Machine-learning estimates, not calculations

When the As_O-Li_Si associate in α-quartz SiO2 is calculated with ML-HSE06 (remark: shallow levels aren't counted), the double acceptor level (-/2-) above Ev is 5.59 eV.
When the Y_Zr-Ni_i associate in m-ZrO2 is calculated with ML-estimated HSE06 (remark: shallow levels aren't counted), the double donor level (2+/+) above Ev is 1.11 eV.
We ran surrogate HSE06 on the N_O-Sn_Ti associate in rutile (TiO2) (remark: shallow levels aren't counted) and found that its transition level (7+/5+) above Ev is 0.59 eV.
We ran ML-HSE06 on the Cd_Ga-La_Ga associate in wurtzite GaN (remark: shallow levels aren't counted) and found that its acceptor level (0/-) above Ev is 0.77 eV.
When the Zn_Al-N_i associate in 2H-AlN is calculated with ML-HSE06 (remark: shallow levels aren't counted), the double acceptor level (-/2-) above Ev is 3.51 eV.
When the F_Si-O_i associate in 4H-SiC is calculated with surrogate HSE06 (remark: shallow levels aren't counted), the donor level (+/0) above Ev is 1.78 eV.
When the Be_Zr-Li_Hf associate in ordered Hf0.5Zr0.5O2 [Pc] (ordered alloy) is calculated with estimated HSE06 (remark: shallow levels aren't counted), the transition level (3-/5-) above Ev is 2.22 eV.
When the Ga_C-V_C associate in diamond (C) is calculated with estimated HSE06 (remark: shallow levels aren't counted), the double acceptor level (-/2-) above Ev is 3.34 eV.
When the Al_Si-V_Si associate in diamond cubic Si [Fd-3m] is calculated with estimated HSE06 (remark: shallow levels aren't counted), the donor level (+/0) above Ev is 0.21 eV.
When the C_O-S_O associate in rutile SnO2 is calculated with estimated HSE06 (remark: shallow levels aren't counted), the transition level (2+/0) above Ev is 2.56 eV.
We ran estimated HSE06 on the Ni_i-O_i associate in rutile GeO2 (remark: shallow levels aren't counted) and found that its donor level (+/0) above Ev is 2.31 eV.
When the W_Hf-Cr_i associate in m-HfO2 is calculated with estimated HSE06 (remark: shallow levels aren't counted), the double donor level (2+/+) above Ev is 3.18 eV.